Estimates, from a fitted model

# ML-estimated formation enthalpy [eV/atom]; ML-estimated volume per atom V₀ [Å³ per atom]; ML-estimated modulus of rigidity [GPa]; ML-estimated linear thermal expansion coefficient [ppm/°C]; ML-estimated thermal conductivity λ [W/(m K)]
Ba4ZnO5 [No. 87]: -2.67 18.57 35.6 15.9 1.2
Cd7Cl16 [Pnnm]: -1.33 25.5 10.4 25.1 1.5
Bi3Pd2Cl13: -0.88 26.9 8.5 24.3 0.70
H0.75Mn0.1237In0.0013TaO3: -2.58 10.85 70 5.8 2.3
Cs2LiNdI6: -1.71 43.3 6.8 39.2 0.37
VAl2: -0.24 14.70 82 11.8 14
LiNd2NbO6: -3.31 12.52 59 12.8 2.0
BrO3: 0.03 15.82 10.0 45.5 2.8